Surrogate-model predictions

estimated r2SCAN+rVV10 gives tetragonal ZrH2(101) with a cubic Ir3Ge7(100) overlayer a work of interfacial separation of 2.26 J/m^2.
estimated r2SCAN+rVV10 predicts that P4/mbm Mo3B2(201) on Fdd2 Sr3P4(100) (remark: this method failed a lab check: work of separation) has a work of interfacial separation of 2.34 J/m^2.
estimated r2SCAN+rVV10 predicts that hexagonal Hf5Si3(0001) with a bcc Ta(111) overlayer has a work of interfacial separation of 5.14 J/m^2.
estimated r2SCAN+rVV10 predicts that R-3c Ga2O3(01-12) on Pna21 ZnSiN2(010) has a work of interfacial separation of 3.4 J/m^2.
estimated r2SCAN+rVV10 gives I41/amd Sn(100) on P63/mmc Cr2AlC(10-10) a work of interfacial separation of 1.28 J/m^2.
estimated r2SCAN+rVV10 predicts that cubic Rb2Te(110) with a β-W(110) overlayer (remark: this method failed a lab check: work of separation) has a work of interfacial separation of 1.08 J/m^2.
estimated r2SCAN+rVV10 predicts that cubic ScPd3(110) with a tetragonal SrNb4O6(001) overlayer has a work of interfacial separation of 1.66 J/m^2.
estimated r2SCAN+rVV10 gives P63/mmc GaSe(0001) on Cccm SrGa2Te4(010) a work of interfacial separation of 0.26 J/m^2.
estimated r2SCAN+rVV10 predicts that an Ag(001)/Sn-terminated orthorhombic perovskite-structured SrSnO3(010) stack (remark: this method failed a lab check: a work of adhesion's change between two substrates) has a work of separation (WoS) of 1.24 J/m^2.
estimated r2SCAN+rVV10 predicts that a Nb(110)/Si-terminated caesium chloride-structured RuSi(111) stack (remark: this method has passed no lab check, and failed one on pairs that react) has a work of separation (WoS) of 4.05 J/m^2.
estimated r2SCAN+rVV10 predicts that defect chalcopyrite ZnAl2Se4(100) with a rhombohedral La4Ti3O12(10-14) overlayer has a work of interfacial separation of 0.48 J/m^2.
estimated r2SCAN+rVV10 predicts that orthorhombic Ba3P4(010) with a 1T-PdTe2(0001) overlayer (remark: this method failed a lab check: work of separation) has a work of interfacial separation of 0.71 J/m^2.